Values estimated by a neural network for real and hypothetical materials

When Mn2Pt (space group Cmcm) is calculated with ML-DFT-r2SCAN, the average acoustic velocity is 2.79 km s⁻¹.